# Machine-learning estimates for materials that may not exist (not calculations)

When LaAgSb2O5 (P21, #4) is calculated with ML-r2SCAN+rVV10, the estimated band gap is 1.62 eV.

When CsBa2BiBr2 (P-3m1, #164) is calculated with ML-r2SCAN+rVV10, the bulk modulus is 19.8 GPa.

When Vac(B)^{0} in B3AlP4 (P-43m, #215) (B-rich conditions) is calculated with ML-DFT-r2SCAN, the defect formation energy is 3.70 eV.

We ran ML-r2SCAN+rVV10 on the (1 1 0) La3CuO5 surface (P1, #1) and found that its ionization potential is 3.94 eV.

We ran ML-r2SCAN+rVV10 on bilayer MnC4H2O4(H2O)2 (remark: this method failed a lab check) and found that its work of separation is 0.483 J/m².

When the (30-31) YCo3W2 surface (P6/mmm, #191) is calculated with ML-DFT-r2SCAN, the work function is 3.94 eV.

When the (1 3 0) ordered Hf0.8Ti0.2N surface (I4/m, #87) is calculated with ML-DFT-r2SCAN, the work function is 2.17 eV.

When Al2Cu3As2CO9 (P-1, #2) is calculated with ML-r2SCAN and HSE06, the electronic permittivity is 3.53.

When Sc3In/c-BN(001) is calculated with ML-DFT-r2SCAN, the interface energy is 1.04 J/m².

We ran ML-r2SCAN with HSE06 band edges on Vac(S) in MnSbS2Cl (Pnma, #62) (growth conditions giving the lowest defect formation energy) (remark: further charges may be stable) and found that its formation energy with Fermi level in mid gap is 1.36 eV.

We ran ML-r2SCAN, quasi-harmonic to first order on Sm8Lu2Hf3O23 (P1) and found that its mean linear thermal expansion at 300 K by r2SCAN is 7.2 10⁻⁶/K.

When the Au3Sr–a-HfO2 interface, with 2 O/nm² at the interface is calculated with ML-DFT-r2SCAN (remark: a learned potential made the glass), the unrelaxed work of separation is 2.35 J/m².